Predictions of a model fitted to DFT:

Compound & Functional & Remark & Result \\
\hline
amorphous Al39Ti34Y27 oxide & ML-DFT (r2SCAN) & a learned potential made the glass & estimated gap with tail states 3.33 eV \\
GaSiAsTe glass (atomic ratio Ga:Si:As:Te = 11:7:58:24) & ML-r2SCAN+D3 & a learned potential made the glass & estimated gap without tail states 1.24 eV \\
amorphous As31S69 & ML-r2SCAN+D3 & a learned potential made the glass & estimated gap without tail states 2.14 eV \\
amorphous La49Al32Si13Ta6 oxide & ML-hybrid DFT (HSE06) & a learned potential made the glass & estimated gap with tail states 5.37 eV \\
amorphous Si-Mg-Ti-La-O (cation ratio Si:Mg:Ti:La = 82:7:6:5) & ML-hybrid DFT (HSE06) & a learned potential made the glass & estimated gap with tail states 4.83 eV \\
GaGeSbSe glass (atomic ratio Ga:Ge:Sb:Se = 11:16:8:65) & ML-hybrid DFT (HSE06) & a learned potential made the glass & estimated gap without tail states 2.24 eV \\
Ge30.4Ti4.7Mg1.1O49.2N14.7 glass & ML-hybrid DFT (HSE06) & a learned potential made the glass & estimated gap with tail states 3.40 eV \\
GaSiSeS glass (atomic ratio Ga:Si:Se:S = 15:14:29:42) & ML-r2SCAN+D3 & a learned potential made the glass & estimated gap without tail states 1.98 eV \\
Sr21.8Si16Al3.3O58.8 glass & ML-hybrid DFT (HSE06) & a learned potential made the glass & estimated gap with tail states 5.16 eV \\
amorphous Te-Sb-Si (26 at.% Sb and 25 at.% Si, balance Te) & ML-hybrid DFT (HSE06) & a learned potential made the glass & estimated gap without tail states 1.48 eV \\
Ga42O48.2N9.9 glass & ML-hybrid DFT (HSE06) & a learned potential made the glass & estimated gap with tail states 3.39 eV \\
Si21.7Y11.3Sr8.8O36.7N21.6 glass & ML-hybrid DFT (HSE06) & a learned potential made the glass & estimated gap with tail states 4.12 eV \\